monolayer PtS2 on Nb(110) by ML-r²SCAN+rVV10 -> work of adhesion W_adh for rigid separation 5.05 J/m²
Nb2CS2 contact to single-layer SnSe by ML-r²SCAN+rVV10 -> work of adhesion W_adh for rigid separation 0.43 J/m²
NiAl(110) contact to single-layer PtS2 by ML-r²SCAN+rVV10 -> work of adhesion W_adh for rigid separation 1.35 J/m²
Sb(0001) contact to single-layer SnS2 by ML-r²SCAN+rVV10 -> work of adhesion W_adh for rigid separation 0.28 J/m²
Ru(0001) contact to single-layer SnSe2 by ML-r²SCAN+rVV10 -> work of adhesion W_adh for rigid separation 5.22 J/m²
CoSi2(110) contact to single-layer BiOBr by ML-r²SCAN+rVV10 -> work of adhesion W_adh for rigid separation 0.29 J/m²
monolayer PdSe2 on Ag(110) by ML-r²SCAN+rVV10 -> work of adhesion W_adh for rigid separation 1.00 J/m²
ZrSiS contact to single-layer MoS2 by ML-r²SCAN+rVV10 -> work of adhesion W_adh for rigid separation 0.30 J/m²
1T-TaSe2 contact to single-layer Sb2Te3 by ML-r²SCAN+rVV10 -> work of adhesion W_adh for rigid separation 0.29 J/m²
NbN(100) contact to single-layer MoTe2 by ML-r²SCAN+rVV10 -> work of adhesion W_adh for rigid separation 1.15 J/m²
ZrSiTe contact to single-layer PdS2 by ML-r²SCAN+rVV10 -> work of adhesion W_adh for rigid separation 0.27 J/m²
TaN(110) contact to single-layer HfSe2 by ML-r²SCAN+rVV10 -> work of adhesion W_adh for rigid separation 1.58 J/m²